Al2 Pt5 Sr1 (space group Immm, no. 71) | ML-r²SCAN | elastic modulus c12 110 GPa
Cr2 Ga1 I5 Mg2 O21 (space group P312, no. 149) | ML-r²SCAN | hole density-of-states effective mass 11.9 m_e